Machine-learning estimates.

At the ML-r2SCAN with hybrid band edges level, an In2AsP channel with an a-Hf0.6Ta0.4O2.2 dielectric (remark: a learned potential made the glass; this method failed a lab check) shows an electron barrier of 2.63 eV.
At the ML-r²SCAN level, the (011) surface plane of TaW2Ru (Immm, orthorhombic) shows a work function of 4.07 eV.
According to ML-GGA-PBEsol, K3MgP (P4/nmm) has a phonon-limited resistivity at 300 K of 15.4 μΩ cm.
At the ML-r2SCAN+rVV10 level, a neutral Ta vacancy in TlSrTaS4 (R-3m) (Ta-rich) shows a defect formation energy of 5.93 eV.
According to ML-r²SCAN, Cs8RaTi2O9 (P1, triclinic) has an energy of formation of -2.22 eV/atom.
According to ML-r2SCAN with HSE06 band edges, a V3Rh/c-BN(110) Schottky contact (remark: this method failed a lab check) has an electron barrier of 3.02 eV.
According to ML-HSE06, ordered Cs0.5Na0.5MgAs (P4mm, tetragonal) has an estimated band gap of 1.69 eV.
At the ML-HSE06 level, vanadyl arsenate (C2/c, monoclinic) shows an estimated band gap of 3.41 eV.
At the ML-r2SCAN+rVV10 level, amorphous Al54Ag43Si3 oxide (remark: a learned potential made the glass) shows a formation energy of -2.30 eV/atom.
At the ML-r2SCAN+D4 level, YbAgMo2O8 (I-4, tetragonal) shows a shear modulus of 34.7 GPa.
At the ML-HSE06 with spin–orbit coupling level, the In0.375Al0.625As0.875P0.125–Ga0.75In0.25As heterointerface, (001) orientation, at the in-plane lattice constant of GaAs (remark: this method failed a lab check) shows an electron barrier from the first layer into the second of -0.48 eV.
At the ML-r2SCAN+rVV10 with HSE06 band edges level, an Al_Sn center in Ca2SnTe3 (I4/mmm, tetragonal) (remark: further charges may be stable) shows a transition level above valence band (+1/0) of 0.56 eV.